Values estimated by a neural network for known or invented materials (not first-principles results):

Within ML-r²SCAN+rVV10 with HSE06 band edges, a NiGe(001) (Pnma) contact to ScAlN2(100) (Pmc21) [wurtzite (11-20)] (remark: this method failed a lab check) is found to have an n-SBH of 2.0 eV.
P4/mmm FePt(101) on Pa-3 RuS2(100) was studied in ML-r²SCAN+rVV10 with HSE06 band edges (remark: this method failed a lab check), where its n-SBH equals 0.2 eV.